In place of calculations or measurements, all entries below give a machine-learned model's estimate of what the named method would yield. Some random noise has been added.

Note that the ML-r2SCAN+rVV10 work of adhesion (energy per area to part the interface into relaxed surfaces, leaving the impurity where the energy is lower) for the Ag(111)/W2C(111) (ζ-Fe2N structure) interface after the addition of C at an areal density of 6.1 nm^-2 (remark: this method has passed no lab check, and failed one on pairs that react) is about 1.73 J/m2.
In this work, the work of separation for the Pt(111)/delafossite-type PtCoO2(01-12) boundary decorated with 9.7 S atoms per square nanometre (remark: this method has passed no lab check, and failed one on pairs that react) at the ML-r2SCAN+rVV10 level is 1.2 J/m².
Density functional theory with ML-r2SCAN+rVV10 puts the work of separation (relaxed separated slabs minus the joined interface, per unit area, with the impurity on its preferred side) for B-type pentoxide-type Ta2O5(111) covered first with an amount of Mn equivalent to 1.30 ML and then with In(101) (remark: this method failed a lab check: a work of adhesion's change between two substrates) at about 1.0 J/m2.
Turning to WO3(010) (monoclinic tungsten trioxide structure) covered first with a sheet density of 7.2e14 N atoms per cm² and then with Ni(111) (remark: not checked against measurements), the ML-r2SCAN work of adhesion (energy per area to part the interface into relaxed surfaces, leaving the impurity where the energy is lower) amounts to 0.2 J/m2.
We consider the Ca(111)/Al-ended V2AlC(0001) (211 MAX structure) stack with 6.4e14 atoms/cm² of O between the layers (remark: this method has passed no lab check, and failed one on pairs that react), for which the ML-r2SCAN+rVV10 interfacial work of separation is 1.1 J/m2.
Within the ML-r2SCAN approximation, the relaxed work of adhesion for Pd(111) on Mo2C(101) (ζ-Fe2N structure) with a sheet density of 7.1e14 C atoms per cm² where the two meet (remark: not checked against measurements) takes the value 1.94 J/m².
Here the film-substrate work of separation (including relaxation, with the impurity remaining on the surface where it is more stable) for the Sb(0001)-on-C40-type TaSi2(10-11) interface carrying N at 12.9 atoms per nm² (remark: not checked against measurements) is given by ML-r2SCAN as 0.3 J/m2.
What does ML-r2SCAN+rVV10 give for the film-substrate work of separation (including relaxation, with the impurity remaining on the surface where it is more stable) of Ag(001) on SrMoO3(110) (cubic perovskite structure) with F at an areal density of 11.3 nm^-2 between them (remark: this method has passed no lab check, and failed one on pairs that react)? 1.2 J/m2.
ML-r2SCAN+rVV10 predicts the relaxed adhesion energy (work per area to split the interface, minimized over which surface keeps the impurity) for a film of W(110) on B-ended Mo2B(001) (CuAl2 structure) with 1.3e15 atoms/cm² of P at the interface (remark: this method has passed no lab check, and failed one on pairs that react) to be about 1.89 J/m².
ML-r2SCAN+rVV10 puts the relaxed adhesion energy (work per area to split the interface, minimized over which surface keeps the impurity) for Sb(0001) in contact with β-gallia-type Al2O3(100) across an interface containing an amount of S equivalent to 1.50 ML (remark: this method failed a lab check: a work of adhesion's change between two substrates) at 0.1 J/m2.
For Rh(001) on LaScO3(100) (orthorhombic perovskite structure) with a sheet density of 3.3e14 H atoms per cm² between them (remark: not checked against measurements), ML-r2SCAN gives the work of adhesion (energy per area to part the interface into relaxed surfaces, leaving the impurity where the energy is lower) as 1.49 J/m2.
With the ML-r2SCAN functional, the work of separation (relaxed, with the impurity staying on whichever surface gives the lower energy) for baddeleyite-type HfO2(111) coated with TiAl(101), with H at 1/2 monolayer coverage at the boundary (remark: not checked against measurements) works out to 0.63 J/m².
Q: What is the ML-r2SCAN+rVV10 relaxed adhesion energy (work per area to split the interface, minimized over which surface keeps the impurity) for Ir(111) in contact with wurtzite-type ZnO(10-10) across an interface containing a sheet density of 9.0e14 S atoms per cm² (remark: this method failed a lab check: a work of adhesion's change between two substrates)? A: 0.5 J/m2.
The ML-r2SCAN+rVV10 number for the work of adhesion (energy per area to part the interface into relaxed surfaces, leaving the impurity where the energy is lower) of a layer of Cu(111) on a substrate of Al2O3(11-20) (corundum structure) with 9.4 S atoms per square nanometre sandwiched between them (remark: this method failed a lab check: a work of adhesion's change between two substrates) is 0.6 J/m2.
ML-r2SCAN+rVV10 predicts the relaxed separation work for a film of TiN(001) on rutile-type TiO2(100) with a sheet density of 2.5e14 Cl atoms per cm² at the interface (remark: this method failed a lab check: a work of adhesion's change between two substrates) to be 1.0 J/m2.
Method: ML-r2SCAN+rVV10; property: interfacial work of separation (both surfaces relaxed, impurity retained by the one that binds it more strongly); structure: the Mo(110)/TaN-ended ε-Fe2N-type Ta2N(11-21) interface after the addition of an amount of B equivalent to 1/2 ML (remark: this method has passed no lab check, and failed one on pairs that react); value: 5.1 J/m².
[ML-r2SCAN+rVV10] The work of separation (relaxed, with the impurity staying on whichever surface gives the lower energy) for CuPd(110) on MgF2(101) (rutile structure) with N at an areal density of 3.9 nm^-2 where the two meet (remark: this method failed a lab check: a work of adhesion's change between two substrates) is 0.5 J/m².
The ML-r2SCAN+rVV10 value of the relaxed separation work (lower of the values for leaving the impurity on the film or on the substrate) for a film of Pb(111) on Ti-ended Ti5Si3(10-11) (Mn5Si3 structure) with a sheet density of 1.2e15 S atoms per cm² at the interface (remark: this method has passed no lab check, and failed one on pairs that react) is 0.9 J/m2.
